Estimated by a model fitted to DFT

Q: What does ML-predicted r2SCAN+rVV10 give for a P4/mmm TaRu (111)/I4/mmm In (001) stack?
A: The work of separation is 3.11 J/m².